Output of a DFT surrogate for materials that may not exist.

1. F1 N1 Ru1 S1 Zn1 (P4/nmm): ML-r2SCAN meta-GGA formation energy per atom -0.76 eV per atom
2. K2PbMnCl6 (C2/m): ML-r²SCAN+U+rVV10 predicted electronic band gap 3.81 eV
3. Fe2 Ni1 Pt1 (Pmmm): ML-r2SCAN meta-GGA (remark: without LO-TO splitting) highest Γ-point phonon frequency 272 1/cm
4. Ce9 Sb12 Tm2 Y1 (P4/mmm): ML-HSE06 hybrid DFT (remark: 4f levels left out) predicted electronic band gap 0.00 eV
5. Ge1 S4 Sb2 (R3̄m): ML-r²SCAN+rVV10 (remark: without LO-TO splitting) highest Γ-point phonon frequency 292 1/cm
6. two-layer Fe₂Te₃: ML-r²SCAN+rVV10 (remark: this method failed a lab check) reversible work of separation per unit interface area 0.374 J/m^2
7. Bi2CNH3F14 (P21/m): ML-r²SCAN+rVV10 conduction-band effective mass 2.36 m₀
8. Mn3Ge2Ru9W2 (Pmmm), (001) surface: ML-r2SCAN meta-GGA surface energy σ 2.28 J/m^2
9. Nb3 O9 Re1 Si2 Y3 (C2/m): ML-r²SCANh (remark: without LO-TO splitting) highest Γ-point phonon frequency 823 1/cm
10. In0.875Al0.125As/In0.375Al0.625As on In0.25Ga0.75As(001): ML-HSE06 with spin–orbit coupling (remark: this method failed a lab check) Ev(In₀.₈₇₅Al₀.₁₂₅As) - Ev(In₀.₃₇₅Al₀.₆₂₅As) 0.42 eV
11. silicon-arsenic-sulfur glass (14 at.% Si, 36 at.% As and 50 at.% S): ML-r²SCAN+D3 (remark: a learned potential made the glass) form. energy -0.26 eV per atom
12. Mg3 O5 Ta1 (P1): ML-HSE06 hybrid DFT predicted electronic band gap 1.69 eV
13. Ti₂₅.₈Sc₉.₁O₆₅.₂ glass: ML-r²SCAN with HSE06's shift (remark: a learned potential made the glass; this method failed a lab check) predicted E_Tauc 4.13 eV
14. Bi2 O5 Ti1 (P4mm), Ti on the O site (Ti(O)): ML-r²SCAN with HSE06 band edges (remark: further charges may be stable) (1+/0) thermodynamic transition level above the valence band edge 2.71 eV
15. PbSn(SbO4)2 (C2/m): ML-r2SCAN meta-GGA conduction-band effective mass 0.52 m₀
16. Ni(111) bonded to BiOCl(001) (matlockite type): ML-r²SCAN+rVV10 (remark: this method failed a lab check) interfacial cleavage energy 0.52 J/m^2